Approximate values: calculated results with some random noise added.

Within the approximate hybrid DFT (HSE06) approximation, the complex binding energy (neutral defects, positive if bound) for a complex of a Ge substitutional on Si and a B substitutional on C in 4H-SiC (P6_3mc) takes the value -0.40 eV.
Note on a complex of a Si substitutional on Ga and a Hf substitutional on In in InGaZnO4 (P2/m, ordered alloy phase): complex binding energy (neutral defects, positive if bound) with approximate hybrid DFT (HSE06) is -0.4 eV.
What does approximate hybrid DFT (HSE06) give for the complex binding energy (neutral defects, positive if bound) of a complex of a Hf substitutional on Al and a F substitutional on O in α-Al2O3 (R-3c)? about 2.05 eV.
The approximate hybrid DFT (HSE06) number for the complex binding energy (neutral defects, positive if bound) of a complex of a Ca substitutional on Al and a Be substitutional on Al in wurtzite AlN is about 0.63 eV.
Turning to Al on La's site next to interstitial H in hexagonal La2O3 (P-3m1), the approximate hybrid DFT (HSE06) complex binding energy (neutral defects, positive if bound) amounts to about 0.73 eV.
